Estimated by a model fitted to DFT

formula; symmetry; case; method; remark; result
HfZrO4; Pc; Y migration by the interstitial mechanism, ordered ferroelectric, charge +3; surrogate r2SCAN meta-GGA; -; migration barrier 2.27 eV
beta-Ga₂O₃; #12; Mo_Ga-Gaᵢ; estimated HSE06 hybrid DFT; shallow levels aren't counted; E_CBM - E(+3/+2) 0.82 eV
α-quartz GeO₂; -; Nbᵢ diffusion, +2 charge state; ML-predicted r2SCAN meta-GGA; -; migration barrier 0.86 eV
3C-SiC; #216; As_C-Va_C; estimated HSE06 hybrid DFT; -; pair binding energy (Fermi level at the conduction band minimum, isolated defects minus complex) 1.21 eV
α-GaN; -; Hf_Ga-Ta_Ga; estimated HSE06 hybrid DFT; shallow levels aren't counted; E(+3/+2) - E_VBM 1.95 eV
baddeleyite-type HfO₂; -; B_Hf-Si_Hf; ML-HSE06 hybrid DFT; shallow levels aren't counted; E(−1/−3) - E_VBM 5.04 eV
corundum (Al₂O₃); -; Va_O-Kᵢ; ML-estimated HSE06 hybrid DFT; -; pair binding energy (Va_O× + Kᵢ• -> (Va_O-Kᵢ)•, isolated defects minus complex) 0.97 eV
wurtzite AlN; -; Va_N-Kᵢ; surrogate HSE06 hybrid DFT; -; pair binding energy (Va_N′ + Kᵢ• -> (Va_N-Kᵢ)×, isolated defects minus complex) 2.12 eV
bixbyite In₂O₃; #206; Al_In-Fe_In; ML-estimated HSE06 hybrid DFT; shallow levels aren't counted; E(+2/+1) - E_VBM 0.27 eV
tetragonal HfSiO₄; #141; Sb_Si-Cuᵢ; ML-estimated HSE06 hybrid DFT; -; pair binding energy (Fermi level in the middle of the gap, isolated defects minus complex) -0.16 eV
α-quartz SiO₂; -; B_Si-P_O; ML-HSE06 hybrid DFT; shallow levels aren't counted; E(+2/+1) - E_VBM 1.61 eV
diamond cubic Si; #227; Ge_Si-Pt_Si; estimated HSE06 hybrid DFT; shallow levels aren't counted; E_CBM - E(+2/+1) 1.13 eV
sinoite (Si₂N₂O); -; Ge_Si-S_O; ML-estimated HSE06 hybrid DFT; -; pair binding energy (Ge_Si′′ + S_O× -> (Ge_Si-S_O)′′, isolated defects minus complex) 1.09 eV
ZrO2; P42/nmc; Au migration by the interstitial mechanism, tetragonal, charge +3; estimated HSE06 hybrid DFT; -; migration barrier 2.29 eV
zincblende GaSb; -; Va_Ga-mediated Na_Ga diffusion, -3 charge state; estimated r2SCAN meta-GGA; -; migration barrier 1.99 eV
wurtzite ZnO; #186; Ga_Zn-Sb_Zn; ML-estimated HSE06 hybrid DFT; shallow levels aren't counted; E(+3/+2) - E_VBM 1.25 eV